Estimated by a model fitted to DFT

- 4H-SiC, C interstitial immediately neighbouring one Ti atom in place of a host Si atom: ML-estimated HSE06 (remark: shallow levels aren't counted) ε(+1/0) measured down from the conduction band edge 1.78 eV